GaAs/In0.25Al0.75As0.875Sb0.125 heterojunction, (001) orientation, at the in-plane lattice constant of GaAs / ML-HSE06 + spin-orbit coupling / estimated second layer's gap 1.48 eV
InxAl1−xP (x = 0.125)/Al0.875Ga0.125As0.8125P0.1875 heterojunction, (110) orientation, at the in-plane lattice constant of InP / ML-HSE06 + spin-orbit coupling / estimated second layer's gap 1.60 eV
GaAs/HgxZn1−xS (x = 0.5) heterojunction, (110) orientation, at the in-plane lattice constant of In0.3125Ga0.6875As / ML-HSE06 + spin-orbit coupling / estimated second layer's gap 1.40 eV
In0.9375Al0.0625As/In0.8125Al0.1875As0.6875Sb0.3125 on AlAs0.4375Sb0.5625(001) / ML-HSE06 + spin-orbit coupling / estimated second layer's gap 0.437 eV
In0.0625Al0.875Ga0.0625N/GaN heterojunction, (0001) orientation, at the in-plane lattice constant of In0.1875Al0.8125N / ML-HSE06 + spin-orbit coupling / estimated second layer's gap 3.25 eV
In0.1875Ga0.8125As0.625Sb0.375/In0.1875Al0.75Ga0.0625As0.25Sb0.75 heterojunction, (110) orientation, at the in-plane lattice constant of InAs / ML-HSE06 + spin-orbit coupling / estimated second layer's gap 1.40 eV
AlxGa1−xN (x = 0.125)/InxGa1−xN (x = 0.25) heterojunction, (10−10) orientation, at the in-plane lattice constant of In0.125Al0.875N / ML-HSE06 + spin-orbit coupling / estimated second layer's gap 2.37 eV
InxGa1−xAs (x = 0.0625)/In0.3125Al0.25Ga0.4375P heterojunction, (001) orientation, at the in-plane lattice constant of InP / ML-HSE06 + spin-orbit coupling / estimated second layer's gap 1.51 eV
AlSb/Al0.5625Ga0.4375As0.3125Sb0.6875 on InAs(001) / ML-HSE06 + spin-orbit coupling / estimated second layer's gap 1.17 eV
InxGa1−xAs (x = 0.3125)/InxGa1−xAs (x = 0.625) heterojunction, (001) orientation, at the in-plane lattice constant of InP / ML-HSE06 + spin-orbit coupling / estimated second layer's gap 0.526 eV
Si0.09375Ge0.90625/Si0.5625Ge0.4375 on Si(001) / ML-HSE06 + spin-orbit coupling / estimated second layer's gap 0.81 eV
ZnxCd1−xTe (x = 0.0625)/MgSe1−xTex (x = 0.875) heterojunction, (001) orientation, at the in-plane lattice constant of Zn0.375Cd0.625Te / ML-HSE06 + spin-orbit coupling / estimated second layer's gap 2.94 eV
InxGa1−xAs (x = 0.3125)/Al0.5Ga0.5P0.625Sb0.375 heterojunction, (110) orientation, at the in-plane lattice constant of GaAs / ML-HSE06 + spin-orbit coupling / estimated second layer's gap 1.31 eV
InAs1−xPx (x = 0.75)/Hg0.6875Mg0.3125S0.6875Se0.3125 heterojunction, (001) orientation, at the in-plane lattice constant of InP / ML-HSE06 + spin-orbit coupling / estimated second layer's gap 1.08 eV
MgS/HgxZn1−xS (x = 0.5) heterojunction, (110) orientation, at the in-plane lattice constant of Al0.5625Ga0.4375As / ML-HSE06 + spin-orbit coupling / estimated second layer's gap 1.52 eV
GaAs0.6875Sb0.3125/Hg0.6875Cd0.3125S on InP(001) / ML-HSE06 + spin-orbit coupling / estimated second layer's gap 0.77 eV